Estimates for ideal, clean interfaces

Formula & Theory & Remark & Work of separation [J m-2] \\
\hline
Pm$\bar{3}$m MgPd(111) with a P$\bar{6}$m2 TaN(10$\bar{1}$1) overlayer & estimated r2SCAN+rVV10 & - & 3.4 \\
Fm$\bar{3}$m Au(100) with a Pm$\bar{3}$n V$_{3}$Ge(100) overlayer & estimated r2SCAN+rVV10 & - & 3.3 \\
I4/mmm Ba$_{4}$As$_{2}$O(001) with a P4/nmm Ta$_{2}$Se(001) overlayer & estimated r2SCAN+rVV10 & this method failed a lab check: work of separation & 0.5 \\
I4/mmm Na$_{2}$HgO$_{2}$(001) with a P$\bar{6}$m2 ZrTe(11$\bar{2}$0) overlayer & estimated r2SCAN+rVV10 & this method failed a lab check: work of separation & 1.3 \\
orthorhombic TiSi(110)/cubic Cs2PtCl6(100) interface & estimated r2SCAN+rVV10 & this method failed a lab check: work of separation & 0.5 \\
Pnnm CrB$_{4}$(100) with a Pnma IrSi(011) overlayer & estimated r2SCAN+rVV10 & - & 4.4 \\
Pm-3m LaB6(111) on Pm-3m NdZn(111) & estimated r2SCAN+rVV10 & - & 2.2 \\
Pbam Ca$_{2}$SnO$_{4}$(101) with a P4/mmm FeNi(101) overlayer & estimated r2SCAN+rVV10 & this method failed a lab check: work of separation & 1.4 \\
I4/mmm NbGa$_{3}$(112) with an I4/mcm W$_{2}$B(101) overlayer & estimated r2SCAN+rVV10 & - & 3.9 \\
Cmc2$_{1}$ BaZnF$_{4}$(110) with a F$\bar{4}$3m BP(110) overlayer & estimated r2SCAN+rVV10 & - & 0.9 \\
Pnma TiSi(210) with an I$\bar{4}$3d Cu$_{15}$Si$_{4}$(100) overlayer & estimated r2SCAN+rVV10 & - & 2.7 \\
P$\bar{4}$2$_{1}$m BaS$_{3}$(101) with an I4/mmm Th$_{2}$N$_{2}$Te(101) overlayer & estimated r2SCAN+rVV10 & - & 0.8 \\
Cmcm ZrSi$_{2}$(010) with a P4/mmm Sr$_{2}$Nb$_{5}$O$_{9}$(001) overlayer & estimated r2SCAN+rVV10 & - & 2 \\
F$\bar{4}$3m AlSb(110) with a Pm$\bar{3}$m LaPd$_{3}$(100) overlayer & estimated r2SCAN+rVV10 & this method failed a lab check: work of separation & 2.6 \\
Im-3m Cr(100) on Pnma SrSnO3(010) & estimated r2SCAN+rVV10 & this method failed a lab check: work of separation & 2.7 \\
P4/mmm NbIr(110) with an Ibam V$_{6}$Si$_{5}$(010) overlayer & estimated r2SCAN+rVV10 & - & 4.8 \\